Surrogate-model predictions

Compound & Space group & System & Theory & Result \\
\hline
wurtzite GaN & P63mc & interstitial O and Li substituting for Ga on neighbouring sites & ML-predicted HSE06 & binding energy with the Fermi level at the conduction band's bottom -0.4 eV \\
bulk 2H-MoS2 & - & Ga_S substitution next to substitutional silicon on the sulfur sublattice & estimated HSE06 & binding energy (positive if they attract) (Ga_S(0) + Si_S(-1) → Ga_S–Si_S(-1)) 0.97 eV \\
InGaZnO4 & P2/m & Ge at a site normally held by Ga and interstitial O on neighbouring sites, an ordered alloy & ML-estimated HSE06 & neutral binding energy 0.15 eV \\
zinc-blende InP & F-43m & first-neighbour pair formed by the B-on-In substitution and the Al-on-In substitution & ML-HSE06 & binding energy (positive if they attract) (Fermi level at the conduction band's bottom) -0.11 eV \\
α-Al2O3 & - & Sn_Al-Li_i pair & ML-estimated HSE06 & binding energy in the neutral charge state 3.23 eV \\
germanium & - & N at an interstitial site in the first coordination shell of Sn occupying one Ge site & ML-HSE06 & complex binding energy for total charge 0 0.2 eV \\
hexagonal La2O3 & P-3m1 & 1NN complex of Na substituting for La with Be substituting for La & ML-estimated HSE06 & binding energy for E_F pinned at the conduction band's bottom -0.47 eV \\
bixbyite In2O3 & - & complex of La substituting for In and a Cr_i interstitial & ML-predicted HSE06 & energy lowering upon pairing, La_In(0) + Cr_i(0) → La_In–Cr_i(0) 0.18 eV \\
diamond & - & As_C-Be_i complex & surrogate HSE06 & complex binding energy, As_C(0) + Be_i(0) → As_C–Be_i(0) 0.92 eV \\
beta-SiC & - & nearest-neighbour pair of interstitial N and Mg substituting for Si & ML-HSE06 & binding energy (positive if they attract) (between neutral defects) 2.6 eV \\
zinc-blende GaAs & - & In atom occupying a Ga site paired with a Mn interstitial & ML-HSE06 & neutral-state association energy 0.07 eV \\
monoclinic HfO2 & P21/c & nearest-neighbor pair of a Cu_i interstitial and Al at a Hf site & ML-predicted HSE06 & binding energy for E_F pinned at mid-gap 1.09 eV \\